| crystal | symmetry | functional | result |
|---|---|---|---|
| Ni<sub>2</sub>CuZn<sub>9</sub> | C2/m, monoclinic | ML-r²SCAN | maximum spin moment within an atomic sphere 0.37 μ_B |
| Ca<sub>4</sub>Te<sub>3</sub>S | R3m, rhombohedral | ML-r²SCAN+rVV10 | cohesive energy E<sub>c</sub> 4.17 eV per atom |
| Nb<sub>6</sub>MoMg | I4/mmm, tetragonal | ML-r²SCAN | ρ 7.82 g/cm³ |
| trigonal Ac<sub>2</sub>O<sub>3</sub>(0001) grown on rhombohedral BaGeF<sub>6</sub>(11-20) | - | ML-r²SCAN+rVV10 with HSE06 band edges | conduction band lineup (Ac<sub>2</sub>O<sub>3</sub> measured from BaGeF<sub>6</sub>) 0.92 eV |